# Predictions of a model fitted to DFT for possibly hypothetical materials

Task: estimate the ML-r2SCAN+rVV10 with HSE06 band edges result for a TaB₂(101̄1)/KF(100) stack, fit 2 (remark: this method failed a lab check).
Answer: n-type Schottky barrier 2.89 eV

Q: What does ML-r2SCAN+rVV10 with HSE06 band edges give for a Pa(101)/SrTiO₃(100) stack (remark: this method failed a lab check)?
A: The n-type Schottky barrier is 0.15 eV.